Output of a DFT surrogate for known or invented materials (not simulated directly).

We ran ML-r2SCAN on the a-ZrO2–largely disordered OsPb interface (remark: a learned potential made the glass; this method failed a lab check) and found that its WF_eff is 4.13 eV.